ML-DFT-r2SCAN predicts that Zn2VO7P (space group Cm, No. 8) has a Fröhlich coupling constant α for holes of 4.1.